Machine-learning estimates, not calculations

## wurtzite gallium nitride, potassium-potassium pair (K_i–K_i)
ML-estimated HSE results
E_bind for (K_i-K_i)^{••} formed from K_i^{•} + K_i^{•} (positive means attraction): -0.31 eV

## HZO in Pc, beryllium-rhenium pair (Be_Hf–Re_Zr), ordered mixed crystal
ML-HSE results
E_bind for Fermi level at the host's own trapped hole's level (positive means attraction): 0.12 eV